Estimated by a model fitted to DFT

{"compound": "θ-Al2O3", "system": "S_O-V_Al pair", "method": "ML-predicted HSE06", "binding energy (positive if they attract) (S_O(+1) + v_Al(-1) → S_O–v_Al(0)) [eV]": 5.01}
{"compound": "polar orthorhombic HfO2", "space_group": "Pca21", "system": "Hf_O-W_Hf pair", "method": "surrogate HSE06", "association energy for Hf_O(+6) + W_Hf(+2) → Hf_O–W_Hf(+8) [eV]": -1.11}